Properties predicted by machine learning for materials that may not exist.

- Pd3AlGe2 in Pnma, vacancy-mediated Pd self-diffusion, path: the easiest: ML-r²SCAN on a learned potential's paths migration barrier 1.36 eV
- InYN2 in Pna21, In vacancy (VIn): ML-r²SCAN with HSE06 band edges (remark: further charges may be stable) acceptor ionization energy (0/-) 1.52 eV
- Sr3Cr2WO9 in P-3m1: ML-r²SCAN+U me* 1.63 mₑ
- tetragonal NbAs(001)/tetragonal AlInAs2(001) [zincblende (100)] stack: ML-r²SCAN+rVV10 (remark: this method failed a lab check) separation work 2.46 J m-2